Estimates for ideal, clean interfaces

P-31c Ti3O(0001) on Im-3m Cs(111)
functional: ML-predicted r²SCAN+rVV10
W_sep: 0.82 J m-2

bct In(001)/chalcopyrite AgAlTe2(101) interface
functional: ML-predicted r²SCAN+rVV10
remark: this method failed a lab check: work of separation
W_sep: 0.65 J m-2

cubic TbNiSb(110)/SiC(100) (F-43m) interface
functional: ML-predicted r²SCAN+rVV10
W_sep: 3.47 J m-2

trigonal ZrTe2(0001)/tetragonal RbAlF4(100) interface
functional: ML-predicted r²SCAN+rVV10
remark: this method failed a lab check: work of separation
W_sep: 0.2 J m-2

Fddd TiSi2(001) on Fd-3m ScNi2(111)
functional: ML-predicted r²SCAN+rVV10
W_sep: 5.02 J m-2

monoclinic TaSb2(10-1)/hexagonal Mg(0001) interface
functional: ML-predicted r²SCAN+rVV10
W_sep: 1.06 J m-2

B2 SmRh(100)/cubic TiN(100) interface
functional: ML-predicted r²SCAN+rVV10
W_sep: 2.62 J m-2

Fe(110)/V2C(110) (ζ-Fe2N structure) interface
functional: ML-predicted r²SCAN+rVV10
remark: this method has passed no lab check, and failed one on pairs that react
W_sep: 4.71 J m-2